Estimated by a model fitted to DFT

Formula	Space group	Case	Functional	Migration barrier [eV]
GaP	F-43m	Nb migration by the interstitial mechanism, zinc-blende, charge +3	surrogate r2SCAN meta-GGA	1.69
TaN	P-6m2	Bi migration by the vacancy mechanism, WC-type, on Ta's site, paired with a vacancy of Ta	ML-r2SCAN meta-GGA	4.06
bixbyite yttria	-	Naᵢ diffusion, q=+1	ML-estimated r2SCAN meta-GGA	1.43
α-quartz silica	-	Seᵢ diffusion, q=0	ML-estimated r2SCAN meta-GGA	0.73
Al2O3	R-3c	Cr migration by the interstitial mechanism, corundum, charge 0	ML-r2SCAN meta-GGA	3.03
La2O3	P-3m1	Sn migration by the interstitial mechanism, hexagonal, charge +2	ML-HSE06 hybrid DFT	1.16
wurtzite beryllium oxide	-	carbon–vacancy pair moving on the oxygen sublattice, q=+2	estimated HSE06 hybrid DFT	2.76
rutile tin dioxide	-	iron–vacancy pair moving on the tin sublattice, q=-3	ML-estimated r2SCAN meta-GGA	2.73